CaRh$_{2}$Ge$_{9}$ (P6/mmm, No. 191); ML-r²SCAN; interband ε2 (3 eV): 22.5
Ca2Cu3AgSn4 (R3m); ML-r²SCAN; interband ε2 (3 eV): 13.4
Sr4CrTa3S12 (Im-3m); ML-r²SCAN+U; interband ε2 (3 eV): 6.53
LaZrRuAl (P4mm, No. 99); ML-r²SCAN; interband ε2 (3 eV): 17.3
YMg$_{11}$Ir$_{2}$RhAu$_{3}$ (Pm, No. 6); ML-r²SCAN; interband ε2 (3 eV): 10.1
Y$_{3}$Sc$_{2}$Zn$_{3}$NiPd$_{3}$ (P4mm, No. 99); ML-r²SCAN; interband ε2 (3 eV): 9.5
LaTi$_{7}$N$_{8}$ (Fm$\bar{3}$m, No. 225); ML-r²SCAN; interband ε2 (3 eV): 3.67
GdRe$_{2}$B$_{2}$N (P4$_{2}$/mmc, No. 131); ML-r²SCAN; interband ε2 (3 eV): 13.5
Sr$_{2}$Au$_{2}$Bi (P4/mbm, No. 127); ML-r²SCAN+rVV10; interband ε2 (3 eV): 8.8
Y$_{3}$TaPt$_{12}$ (P4/mmm, No. 123); ML-r²SCAN; interband ε2 (3 eV): 23.3
Sr$_{4}$AsPd$_{8}$N$_{3}$ (P$\bar{3}$m1, No. 164); ML-r²SCAN+rVV10; interband ε2 (3 eV): 8.2
Ga$_{3}$Al$_{8}$ (C2/m, No. 12); ML-r²SCAN; interband ε2 (3 eV): 6.07
Ba$_{3}$Pd$_{2}$In$_{3}$ (Cmcm, No. 63); ML-r²SCAN; interband ε2 (3 eV): 7.61
Ti6Ga5Al (C2/m); ML-r²SCAN; interband ε2 (3 eV): 13.5
Y$_{2}$AgSb$_{4}$Pt$_{4}$ (Pmmm, No. 47); ML-r²SCAN+rVV10; interband ε2 (3 eV): 13.1
LaAl6Au6 (P4/mmm); ML-r²SCAN; interband ε2 (3 eV): 14.0